# ML estimates for materials that may not exist

ML-r2SCAN+rVV10 gives a-La$_{13.5}$Hf$_{11.9}$Mg$_{8.9}$Ti$_{4.2}$O$_{61.5}$ (remark: a learned potential made the glass) a Young's modulus of 108 GPa.
ML-r2SCAN+rVV10 gives amorphous Co68Y32 oxide (remark: a learned potential made the glass) a Young's modulus of 106 GPa.
ML-r2SCAN+rVV10 gives amorphous gallium-antimony-tellurium-selenium (43 at.% Ga, 23 at.% Sb, 22 at.% Te and 12 at.% Se) (remark: a learned potential made the glass) a Young's modulus of 42.9 GPa.
ML-r2SCAN+rVV10 predicts that a-Zn$_{23.9}$Si$_{10.3}$In$_{8.5}$O$_{57.3}$ (remark: a learned potential made the glass) has a Young's modulus of 89 GPa.
ML-r2SCAN+rVV10 gives amorphous W49Mn26Ge16Se9 oxide (remark: a learned potential made the glass) a Young's modulus of 43.3 GPa.
ML-r2SCAN+rVV10 predicts that a-Si$_{0.27}$C$_{0.73}$:H (11 at.% H, ρ = 2.324 g/cm³) (remark: a learned potential made the glass) has a Young's modulus of 188 GPa.
ML-r²SCAN gives amorphous Fe77B19Ge4 (remark: a learned potential made the glass; the modulus is about 15% above a fully relaxed glass's) a Young's modulus of 167 GPa.
ML-r2SCAN+rVV10 predicts that a-B$_{20.2}$Si$_{14.6}$La$_{5.7}$O$_{42.9}$N$_{16.7}$ (remark: a learned potential made the glass) has a Young's modulus of 74 GPa.
ML-r2SCAN+rVV10 predicts that a-Si$_{0.406}$B$_{0.594}$:H (4 at.% H, ρ = 1.987 g/cm³) (remark: a learned potential made the glass) has a Young's modulus of 122 GPa.
ML-r2SCAN+rVV10 predicts that amorphous niobium-germanium-silicon-selenium (25 at.% Nb, 15 at.% Ge, 19 at.% Si and 41 at.% Se) (remark: a learned potential made the glass) has a Young's modulus of 51.3 GPa.
ML-r2SCAN+rVV10 gives a-Ta$_{19.3}$Ge$_{10.8}$O$_{69.9}$ (remark: a learned potential made the glass) a Young's modulus of 79 GPa.
ML-r2SCAN+rVV10 gives amorphous germanium-silicon-tellurium-selenium (5 at.% Ge, 39 at.% Si, 20 at.% Te and 36 at.% Se) (remark: a learned potential made the glass) a Young's modulus of 21.9 GPa.